Neural-network predictions for known or invented materials (not simulated directly).

Within ML-HSE06, B6KS6Te5 (space group Pm-3n) is found to have a predicted bandgap of 0.41 eV.

MgCrO4 (space group P63mc) was studied in ML-r2SCAN, where its mh equals 3.9 m₀.

Cd2F8Pd (space group C2/m) was studied in ML-r2SCAN, where its mh equals 4.4 m₀.

Within ML-r²SCAN with HSE06 band edges, Va_Zn in Ga2S4Zn (space group P-42m) (at the defect's most favorable μ limit) (remark: further charges may be stable) is found to have a defect formation energy with EF halfway between the VBM and CBM of 1.08 eV.